Calculated results with some random noise added

Compound; Symmetry; System; Theory; Remark; Result
ordered Hf₀.₅Zr₀.₅O₂; #7; pair made of a missing Zr atom and W replacing Hf, ordered alloy; approximate HSE06; a level of W_Hf–v_Zr may be missing; (-4/-3) thermodynamic transition level above the valence band edge 4.72 eV
AlAs; -; missing As atom; approximate HSE06; -; (+1/+3) thermodynamic transition level above the valence band edge 0.05 eV
cubic diamond (C); -; pair made of a substitutional S impurity and a substitutional Ge impurity; approximate HSE06; -; (+1/+2) thermodynamic transition level above the valence band edge 2.25 eV
beta-Si₃N₄; -; pair made of the H interstitial and Ti replacing Si; approximate HSE06; some electrons of Ti_Si–H_i(-3) may be the host's own; (-3/-2) thermodynamic transition level above the valence band edge 5.69 eV
alpha-Al2O3; R-3c; Ga on Al's site next to Ti on Al's site; approximate HSE06; -; (-3/-1) thermodynamic transition level above the valence band edge 7.48 eV
bixbyite In2O3; Ia-3; Zn on In's site next to Zr on In's site; approximate HSE06; -; (0/+1) thermodynamic transition level above the valence band edge 0.36 eV
m-ZrO₂; -; pair made of the H interstitial and La replacing Zr; approximate HSE06; -; (-2/0) thermodynamic transition level above the valence band edge 4.32 eV
wurtzite AlN; P63mc; Ca on Al's site next to Ge on Al's site; approximate HSE06; -; (+1/+2) thermodynamic transition level above the valence band edge -0.03 eV
monoclinic Ga₂O₃; -; pair made of Zn replacing Ga and Li replacing Ga; approximate HSE06; -; (-3/-2) thermodynamic transition level above the valence band edge 2.51 eV
HfO2; Pca21; Sc on Hf's site next to Ti on Hf's site; approximate HSE06; "some electrons of Sc_Hf–Ti_Hf(-6) may be the host's own; Sc_Hf–Ti_Hf(-6) may not be converged"; (-6/-3) thermodynamic transition level above the valence band edge 6.68 eV
4H-SiC; -; pair made of a missing C atom and P replacing Si; approximate HSE06; -; (+1/+2) thermodynamic transition level above the valence band edge 0.56 eV
GaN; -; pair made of Li replacing Ga and In replacing Ga; approximate HSE06; -; (-1/0) thermodynamic transition level above the valence band edge 0.59 eV
Si; -; pair made of the C interstitial and a substitutional Zn impurity; approximate HSE06; "Zn_Si–C_i(0) can rearrange into a lower defect; Zn_Si–C_i(0) has rearranged away from the named sites; the host may rearrange around Zn_Si–C_i(0); Zn_Si–C_i can rearrange into a lower defect"; (-1/0) thermodynamic transition level above the valence band edge 0.84 eV
h-BN; P63/mmc; Si on B's site next to Si on B's site; approximate HSE06; -; (+1/+2) thermodynamic transition level above the valence band edge 2.61 eV
wurtzite BeO; -; oxygen–beryllium divacancy; approximate HSE06; -; (-2/-1) thermodynamic transition level above the valence band edge 6.24 eV
ZnO; -; pair made of In replacing Zn and F replacing O; approximate HSE06; -; (0/+2) thermodynamic transition level above the valence band edge 2.53 eV